Surrogate-model predictions

| compound | functional | remark | result |
|---|---|---|---|
| P63/mmc Ti(0001) on P-31m CdAs2O6(10-10) | ML-predicted r²SCAN+rVV10 | this method failed a lab check: work of separation | work of interfacial separation 5.89 J/m^2 |
| BiF$_3$(101) (Pnma) deposited on Li$_3$P(0001) (P6$_3$/mmc) | ML-predicted r²SCAN+rVV10 | - | work of interfacial separation 1.42 J/m^2 |
| Cu$_3$TaTe$_4$(110) (P$\bar{4}$3m) deposited on Ag$_2$SeO$_4$(011) (Fddd) | ML-predicted r²SCAN+rVV10 | - | work of interfacial separation 0.73 J/m^2 |
| Co$_2$Si(101) (Pnma) deposited on Rb$_2$HgO$_2$(110) (I4/mmm) | ML-predicted r²SCAN+rVV10 | this method failed a lab check: work of separation | work of interfacial separation 1.28 J/m^2 |
| SrMg(111) (Pm$\bar{3}$m) deposited on Mo$_3$Ge(111) (Pm$\bar{3}$n) | ML-predicted r²SCAN+rVV10 | - | work of interfacial separation 2.44 J/m^2 |
| MgTiO$_3$(0001)/Co(0001) interface | ML-predicted r²SCAN+rVV10 | this method failed a lab check: a work of adhesion's change between two substrates | work of separation (WoS) 0.73 J/m^2 |
| Li$_2$S(111) (Fm$\bar{3}$m) deposited on Ge(111) (Fd$\bar{3}$m) | ML-predicted r²SCAN+rVV10 | - | work of interfacial separation 0.5 J/m^2 |
| Fm-3m PtIn2(111) on P63/mmc NiSb(0001) | ML-predicted r²SCAN+rVV10 | - | work of interfacial separation 2.32 J/m^2 |
| P-62m TaN(10-11) on Pm-3m NbIr3(110) | ML-predicted r²SCAN+rVV10 | - | work of interfacial separation 4.17 J/m^2 |
| P-62m Pt2Ge(10-10) on Pnnm Pd2B(101) | ML-predicted r²SCAN+rVV10 | - | work of interfacial separation 3.23 J/m^2 |
| NiSi$_2$(110) (Fm$\bar{3}$m) deposited on Ag$_2$O$_3$(010) (Fdd2) | ML-predicted r²SCAN+rVV10 | this method failed a lab check: work of separation | work of interfacial separation 6.65 J/m^2 |
| LiGa(111) (Fd$\bar{3}$m) deposited on Ag(111) (Fm$\bar{3}$m) | ML-predicted r²SCAN+rVV10 | - | work of interfacial separation 1.26 J/m^2 |
| HoHg(110) (Pm$\bar{3}$m) deposited on BaO$_2$(110) (I4/mmm) | ML-predicted r²SCAN+rVV10 | this method failed a lab check: work of separation | work of interfacial separation 2.75 J/m^2 |
| Mo$_5$Si$_3$(101) (I4/mcm) deposited on GaSb(110) (F$\bar{4}$3m) | ML-predicted r²SCAN+rVV10 | this method failed a lab check: work of separation | work of interfacial separation 2.17 J/m^2 |
| CdS(0001)A (P6$_3$mc) deposited on La$_2$O$_2$Se(0001) (P$\bar{3}$m1) | ML-predicted r²SCAN+rVV10 | - | work of interfacial separation 0.94 J/m^2 |
| Pnnm CrB4(101) on Fm-3m TbN(100) | ML-predicted r²SCAN+rVV10 | this method failed a lab check: work of separation | work of interfacial separation 1.97 J/m^2 |
| Ca$_2$PI(10$\bar{1}$4) (R$\bar{3}$m) deposited on BaCeO$_3$(001) (Pnma) | ML-predicted r²SCAN+rVV10 | - | work of interfacial separation 0.89 J/m^2 |
| LuVO$_4$(100) (I4$_1$/amd) deposited on Pd$_3$P$_2$S$_8$(0001) (P$\bar{3}$m1) | ML-predicted r²SCAN+rVV10 | - | work of interfacial separation 0.19 J/m^2 |
| LiF(110)/Tl(0001) interface | ML-predicted r²SCAN+rVV10 | this method failed a lab check: a work of adhesion's change between two substrates | work of separation (WoS) 0.35 J/m^2 |
| TiSi(210) (Pnma) deposited on ZnWO$_4$(010) (P2/c) | ML-predicted r²SCAN+rVV10 | this method failed a lab check: work of separation | work of interfacial separation 1.1 J/m^2 |
| HfC(110)/CuPd(110) interface | ML-predicted r²SCAN+rVV10 | this method has passed no lab check, and failed one on pairs that react | work of separation (WoS) 4.24 J/m^2 |
| Co$_2$FeAl(111) (Fm$\bar{3}$m) deposited on Hf$_5$Ge$_3$(0001) (P6$_3$/mcm) | ML-predicted r²SCAN+rVV10 | - | work of interfacial separation 4.32 J/m^2 |
| Pt$_2$Ge$_3$(100) (Pnma) deposited on CoGe$_2$(110) (Cmce) | ML-predicted r²SCAN+rVV10 | - | work of interfacial separation 2.71 J/m^2 |
| GeSe(100) (Pnma) deposited on BaAgSb(10$\bar{1}$2) (P6$_3$/mmc) | ML-predicted r²SCAN+rVV10 | - | work of interfacial separation 0.73 J/m^2 |
| Pm-3m LuPd(110) on Pnma LaScO3(001) | ML-predicted r²SCAN+rVV10 | this method failed a lab check: work of separation | work of interfacial separation 2.32 J/m^2 |
| Pm-3m Ti3InN(110) on Pm-3m PrMg(100) | ML-predicted r²SCAN+rVV10 | - | work of interfacial separation 2.62 J/m^2 |
| Ta(110) (Im$\bar{3}$m) deposited on CdSiAs$_2$(110) (I$\bar{4}$2d) | ML-predicted r²SCAN+rVV10 | this method failed a lab check: work of separation | work of interfacial separation 2.93 J/m^2 |
| CaAg(010) (Cmcm) deposited on HfZrO$_4$(10$\bar{2}$) (P2$_1$) [ferroelectric hafnia (210)] | ML-predicted r²SCAN+rVV10 | this method failed a lab check: work of separation | work of interfacial separation 1.9 J/m^2 |
| I4/mmm TiAl3(112) on Pm-3m ScPd3(111) | ML-predicted r²SCAN+rVV10 | - | work of interfacial separation 3.77 J/m^2 |
| LiAlGe(110) (F$\bar{4}$3m) deposited on Ca$_3$SnO(110) (Pm$\bar{3}$m) | ML-predicted r²SCAN+rVV10 | - | work of interfacial separation 0.98 J/m^2 |
| Pm-3m VTc(110) on Pm-3m BaNbO3(100) | ML-predicted r²SCAN+rVV10 | - | work of interfacial separation 2.62 J/m^2 |
| YSi$_2$(001) (I4$_1$/amd) deposited on CaCN$_2$(01$\bar{1}$2) (R$\bar{3}$m) | ML-predicted r²SCAN+rVV10 | this method failed a lab check: work of separation | work of interfacial separation 0.62 J/m^2 |